Source of all values: a machine-learned model estimating the named method's output, not calculations or measurements. Some random noise has been added.

The short answer is that the surrogate HSE06 pairwise binding energy for bulk 2H-WSe2 containing an interstitial H atom and the Sb_Se substitutional defect as nearest neighbours (remark: all defects neutral) is 0.9 eV.
Within the surrogate r2SCAN approximation, the dopant segregation energy (best interface site relative to the semiconductor interior, negative if the interface is preferred) for substitutional S on the Si site at the buried interface of GdSi-covered SiGe(110) (remark: an idealized interface) takes the value -4.39 eV.
Property: defect-defect binding energy; system: the 1NN complex of substitutional Ca on the Si site with N on the O sublattice in SiO2 (remark: all defects neutral); surrogate HSE06 value: 1.0 eV.
The dopant segregation energy (positive if the dopant prefers the semiconductor interior to every interface site) that surrogate r2SCAN assigns to Hf at an interstitial site at the Ge(110) face beneath a layer of NbIr3 (relaxed from COD 1538111) (remark: an idealized interface) is -3.7 eV.
The surrogate HSE06 functional places the interstitial trapping energy for the Bi4V cluster in germanium after capturing the Cu_i defect (remark: all defects neutral) at about 1.21 eV.
The surrogate HSE06 value of the total complex binding energy (summed formation energies of the neutral constituents minus that of the neutral cluster) for a vacancy whose nearest neighbours include two As and two Sb in silicon is 6.5 eV.
Note that the surrogate HSE06 neutral binding energy (referenced to the two isolated neutral defects, positive if pairing is favoured) for one Hf atom in an interstitial position and a single B interstitial on neighbouring sites in SiGe, ordered as zinc blende (the real alloy is random) is 1.82 eV.
The surrogate HSE06 result for the pair binding energy (neutral charge states, negative if unbound) of a pair of adjacent defects in zinc-blende ZnTe comprising one Mg atom in place of a host Zn atom and the Te monovacancy is 0.28 eV.
Checked the surrogate r2SCAN relaxed work of adhesion for the Pt(111)/Al2SiO5(101) (andalusite structure) interface after the addition of P at a dose of 6.6e14 cm^-2 (remark: not checked against measurements) and got 0.5 J/m².
